Estimated by a model fitted to DFT

Within estimated r²SCAN+rVV10, Fd-3m NdPt2(111) on F-43m HoAuSn(110) (remark: this method failed a lab check: work of separation) is found to have a separation work of 2.73 J/m2.